The ML-estimated bulk modulus shown by EuCo9Sn5 is 150 GPa.
Actually the ML-estimated volume modulus of Co5Si3 is 197 GPa.
Zr2AlO (P63/mmc) has an ML-estimated bulk modulus of approximately 127 GPa.
In addition, the ML-estimated incompressibility of SrSnRh is 55 GPa.